Within ML-HSE06 + spin-orbit coupling, the Ga<sub>0.875</sub>In<sub>0.125</sub>As–In<sub>0.125</sub>Al<sub>0.625</sub>Ga<sub>0.25</sub>As<sub>0.375</sub>P<sub>0.625</sub> heterointerface on a (001) GaAs substrate (remark: this method failed a lab check) is found to have a hole barrier from the first layer into the second layer of 0.63 eV.